Surrogate-model predictions

- bcc Na(100)/monoclinic As2S3(010) interface: surrogate r2SCAN+rVV10 (remark: this method failed a lab check: work of separation) work of separation (WoS) 1.3 J/m²
- α-W(110)/tetragonal Zr2Si(101) interface: surrogate r2SCAN+rVV10 work of separation (WoS) 4.6 J/m²
- B2 ErMg(111)/cubic CdTe(111)A interface: surrogate r2SCAN+rVV10 (remark: this method failed a lab check: work of separation) work of separation (WoS) 2 J/m²
- CuZn(110)–fluorite-structured SrF2(110) interface: surrogate r2SCAN+rVV10 (remark: this method failed a lab check: a work of adhesion's change between two substrates) interfacial cleavage energy 0.4 J/m²
- I4/mmm TaNi2(001) on R3m MoS2(0001): surrogate r2SCAN+rVV10 (remark: this method failed a lab check: work of separation) work of separation (WoS) 1.6 J/m²
- hexagonal Zr(10-11)/tetragonal PdHg(101) interface: surrogate r2SCAN+rVV10 work of separation (WoS) 3.2 J/m²
- SiO2(100) [I-42d]/rhombohedral BaSnF6(01-12) interface: surrogate r2SCAN+rVV10 work of separation (WoS) 2.1 J/m²
- CuAu(101) on YVO4(110) (zircon structure): surrogate r2SCAN+rVV10 (remark: this method failed a lab check: a work of adhesion's change between two substrates) interfacial cleavage energy 0.6 J/m²
- cubic CoSi2(110)/TiSi2(021) [Cmcm] interface: surrogate r2SCAN+rVV10 work of separation (WoS) 3 J/m²
- body-centered tetragonal In(001)/orthorhombic Ti9Se2(010) interface: surrogate r2SCAN+rVV10 work of separation (WoS) 1.9 J/m²
- ZrSi2-type HfGe2(001)/chalcopyrite ZnSnSb2(110) interface: surrogate r2SCAN+rVV10 (remark: this method failed a lab check: work of separation) work of separation (WoS) 1.1 J/m²
- Pm-3n W(100) on R-3 SbI3(10-11): surrogate r2SCAN+rVV10 (remark: this method failed a lab check: work of separation) work of separation (WoS) 2.3 J/m²